Machine-learning estimates (not first-principles results):

According to ML-r2SCAN+rVV10, Bi(0001) on a B-terminated aluminium diboride-type TiB₂(0001) substrate (remark: this method failed a lab check) has a work of separation of 1.45 J/m².
According to ML-r2SCAN meta-GGA, SmKS₂ [No. 122] has a static permittivity of 9.4.